Estimates, from a fitted model

Table. ML-estimated Debye temperature Θ_D [K].
monoclinic Nd2VSe4 (space group C2/m) = 239
CsOs8 = 293
RuIn = 320
Ga0.5Cu0.5 = 344
SBr2 = 126
SeGePb = 173
PrPt3Al7 = 358
Ge4Ru = 383
VO4 = 292
Rh1.08Ca0.15Ge0.85 = 362
SmPtPb = 202
CrPdSe = 205
Nd2S (space group Pn-3m) = 235
CsC4O3F2H4Br = 195
LaSn3Co = 253
La3Zr7 = 202
Sr0.01Ba0.99Mn2Sb2 = 204
Ca5In4As5 = 248
YNi0.12Pt0.88Bi = 230
Ga20TeW4 = 258
SNiAl2 = 454
Ga2Sb = 215
FeBH3F3 = 356
tetragonal Nb0.098Pr0.882Sb0.81Te1.21 (space group P4/nmm) = 216
Ni0.85V2Se3.4Te0.6 = 255
FeCrPO = 478
Fe2Ni15S15 = 386
Nb0.92Hf0.08 = 250
Hf5Mg2Ga = 262
Ni4LuIn = 302
Ta0.97Ce0.03 = 250
LiMg2GaTe4 = 196